Approximate values: calculated results with some random noise added.

Within the approximate HSE06 hybrid DFT approximation, the (0 0 1) in-plane migration barrier for ruthenium hopping between interstitial positions in corundum Al2O3 (No. 167, 1+ charge state, unpaired electrons: 1) takes the value about 2.4 eV.
[approximate r2SCAN (VASP, relaxed)] The change in electron barrier height (ΔΦ_B,n) for the aluminum dopant replacing silicon at site 1 of atomic plane 4 (coordinated by 4 Si) at the interface between silicon and amorphous Ti0.50Si0.50, sample 14 is about 0.53 eV.
The VBM of Ge relative to GaAs0.875Sb0.125 that approximate HSE06+SOC assigns to Ge/GaAsSb (12.5% Sb) on a (110) Ge substrate is about 0.3 eV.
In approximate HSE06 hybrid DFT, the metastable (+4/+3) defect level below the bottom of the conduction band associated with C_O–W_In in bixbyite In2O3 (No. 206) (remark: a level of C_O–W_In may be missing) is about 1.3 eV.
Next is the Mo0.75W0.25Te2/WS2 vdW heterojunction, where approximate r2SCAN+rVV10 with HSE06 band edges puts the CBM of Mo0.75W0.25Te2 relative to WS2 at -0.15 eV.
In approximate r2SCAN meta-GGA, the migration barrier along [0 0 1] associated with cobalt hopping between interstitial positions in rutile SnO2 (No. 136, 3+ charge state) (remark: At the highest saddle the closed shell isn't the lowest electronic state; If the spin changes on the way, to 2 unpaired electrons, the barrier in r2SCAN could be as low as 1.11 eV; If the spin changes on the way, to 2 unpaired electrons, the barrier in HSE06 could be as low as 0.92 eV; If the spin changes on the way, to 4 unpaired electrons, the barrier in r2SCAN in the smaller cell could be as low as 1.18 eV) is 2.20 eV.
The approximate r2SCAN (Ansatz, on a learned potential's structure, coarse mesh) value of the E_seg per defect for a (10-15) grain boundary in Ru with C in hole 1 and C in hole 3 and O for its tight atom is about -1.1 eV.
If approximate r2SCAN+rVV10 with HSE06 band edges is used for the MoSi2N4/SnS2 vdW heterojunction (remark: this method failed a lab check: barrier for holes), the resulting VBM of SnS2 relative to MoSi2N4 is -1.21 eV.
Our approximate r2SCAN meta-GGA estimate of the CBM of In0.5Ga0.5P relative to GaAs for the In0.5Ga0.5P/GaAs(001) interface is 0.16 eV.
The value we adopt for the approximate r2SCAN meta-GGA solute-vacancy binding energy (positive when binding is favorable) of Ti migration by the vacancy mechanism in Ni (Fm-3m, fcc, on Ni's site, paired with a vacancy of Ni) is 0.13 eV.
The approximate r2SCAN+rVV10 with HSE06 band edges functional places the CBM of RbHoSe2 relative to Cs2PtC2 for R-3m RbHoSe2(10-14) on P-3m1 Cs2PtC2(10-10) (remark: 4f levels left out) at -1.26 eV.
The approximate r2SCAN meta-GGA result for the upper bound for the barrier height of long-range 3-D migration of Ga migration by the vacancy mechanism in SnO2 (P42/mnm, rutile, on Sn's site, paired with a vacancy of Sn, charge -5) (remark: r2SCAN's barrier changed by -0.32 eV from the smaller supercell to the larger, so it may not be converged in the cell's size; The guest and the vacancy have formal charges of one sign, so they may repel, and be kept together only by the definition) is 1.79 eV.
For carbon incorporated in the film on the silicon site surrounded by 7 titanium and 2 silicon atoms (site 11) in sample 7 of silicon contacted with amorphous Ti0.50Si0.50, approximate HSE06+SOC gives the impurity segregation energy from the bulk as -0.62 eV.
Note on BiScO3/BiAl0.5Lu0.5O3 on a (001) BiAl0.5Lu0.5O3 substrate: VBM of BiScO3 relative to BiAl0.5Lu0.5O3 with approximate dielectric-dependent hybrid+SOC is about 0.43 eV.
The interfacial segregation energy relative to bulk GaN obtained with approximate r2SCAN meta-GGA for the In0.25Ga0.75N/GaN(0001) heterostructure with an interfacial N atom replaced by S (2D concentration of 2.85×10¹⁴ atoms per cm²) is -0.51 eV.
What does approximate r2SCAN meta-GGA give for the interfacial segregation energy relative to bulk In0.5Ga0.5P of Se in place of As or P at the interface of In0.5Ga0.5P on GaAs(001) (1.56×10¹⁴ per cm²)? about 0.0 eV.
Approximate r2SCAN meta-GGA predicts the Gibbs free energy of grain boundary segregation for the Ta host with Cd solute at T = 550 K to be about -0.55 eV.
Note on lithium hopping between interstitial positions in zinc-blende BAs (No. 216, 1+ charge state): E_mig for 3D diffusion with approximate r2SCAN meta-GGA is 1.86 eV.
